# Surrogate-model predictions

Mg2TiRh3 (001) surface [P4/ncc, #130] | ML-r2SCAN | work function 3.43 eV
Mg3Cu2Si2 [Pbcm] | ML-r2SCAN | plasma frequency 3.50 eV
Ni2Ga3 on InGaP2(110) | ML-r2SCAN with HSE06 band edges (remark: this method failed a lab check) | electron barrier 0.85 eV
SmY17Ge2C10 [Pmn21, #31] | ML-r2SCAN | shear modulus 48.8 GPa